Predictions of a model fitted to DFT (not first-principles results)

compound & theory & interface dipole [eV] \\
\hline
P6/mmm LaGa2(10-12) on Imma SiB3(010) & ML-r2SCAN+rVV10 & -1.38 \\